These calculated values have been blurred a little, so none is exact.

[approximate HSE06] The metastable transition level below conduction band (+1/0) for a N atom occupying an O lattice site in bixbyite In2O3 (Ia-3, cubic) is about 1.66 eV.
The approximate r²SCAN number for the migration barrier (in all three dimensions) of O diffusing interstitially in zincblende ZnS (F-43m, cubic, doubly negative) is 1.9 eV.
The short answer is that the approximate HSE06 + SOC electron barrier from the first layer into the second for the In0.375Ga0.625As0.375Sb0.625–GaAs0.125Sb0.875 heterointerface, (001) orientation, at the in-plane lattice constant of GaSb is 0.16 eV.
The binding energy (positive if they attract) (v_Ge(-1) + v_O(+2) → v_Ge–v_O(+1)) for a germanium–oxygen divacancy in rutile GeO2 (P42/mnm, tetragonal) (remark: the host may rearrange around v_Ge–v_O(+1); v_Ge–v_O can rearrange into a lower defect; the host may rearrange around v_Ge(-1); v_Ge can rearrange into a lower defect), according to approximate PBE0, is about 3.26 eV.
When VN (100)/CuAl2 (101) is treated with approximate r2SCAN+rVV10, the work of separation is 1.25 J/m².
Approximate r²SCAN | diffusion of Ta-site In via Ta vacancies in bcc Ta (Im-3m, cubic) | vacancy formation energy | about 3.2 eV
For the segregation energy per defect of the Ru(31-40) GB with O_i at site 1 and O_i at site 2, approximate r²SCAN yields -1.29 eV.
For an O atom occupying a P lattice site in GaP (gallium phosphide), approximate HSE06 gives the transition level below conduction band (+1/0) as about 0.82 eV.
In the case of gallium substituted for germanium or silicon at the interface of Si0.5Ge0.5 grown on Si(001) (1.69 x 10^14 cm^-2) (remark: the alloy is an ordered stand-in), the segregation energy (from the interior of Si) from approximate HSE06 is about -0.36 eV.
The approximate r²SCAN unrelaxed work of separation for crystalline CuTa deposited on a-HfO2, with 4.5 O/nm² at the interface (remark: a learned potential made the glass) is 3.42 J/m².
Property: binding energy (positive if they attract) (Fe_Ga(-1) + Be_i(+2) → Fe_Ga–Be_i(+1)); system: a Fe atom occupying a Ga lattice site neighboring an interstitial Be atom in GaN (gallium nitride); approximate r²SCAN value: about 1.45 eV.
In the approximate r2SCAN with HSE06 band edges description of crystalline TaTc deposited on a-ZrO2, with 2 O/nm² at the interface (remark: a learned potential made the glass; doubtful), the hole barrier is about 4.0 eV.
The approximate HSE06 migration barrier (in all three dimensions) for La diffusing interstitially in rutile SnO2 (P42/mnm, tetragonal, triply positive) (remark: The lowest form's or the saddle's largest moves, in the smaller cell and then in HSE06, add up to over 0.8 Å, so HSE06's value is less sure) is about 1.9 eV.
Property: hole barrier from the first layer into the second; system: the ZnO–Mg0.1875Zn0.8125O heterointerface, (0001) orientation, at the in-plane lattice constant of ZnO (remark: this method failed a lab check: barrier for holes); approximate HSE06 + SOC value: 0.15 eV.
